Crystal & Space group & Method & Perceptual lightness L* \\
\hline
Sc-Ni-Au compound Sc$_2$NiAu & P4/mmm & ML-r2SCAN meta-GGA & 65.1 \\
MgIr$_2$Zn$_3$Si$_2$ (magnesium iridium zinc silicide) & P3m1 & ML-r2SCAN meta-GGA & 72.0 \\
Sr$_2$LaIn$_2$Sb$_4$ (strontium lanthanum indium antimonide) & C2/m & ML-r2SCAN+rVV10 & 70.7 \\
Y$_2$RuNi$_3$Si$_4$ (yttrium ruthenium nickel silicide) & P$\bar{4}$m2 & ML-r2SCAN meta-GGA & 75.8 \\
RuBaGe2 & Pnma & ML-r2SCAN meta-GGA & 72.2 \\
TiCoH$_3$ (titanium cobalt hydride) & Cmcm & ML-r2SCAN meta-GGA & 76.2 \\
Y-Rh-Ru compound Y$_2$Rh$_3$Ru & R$\bar{3}$m & ML-r2SCAN meta-GGA & 84.5 \\
Mg-Cu-Pd compound Mg$_2$Cu$_5$Pd$_5$ & P4/mbm & ML-r2SCAN meta-GGA & 81.8 \\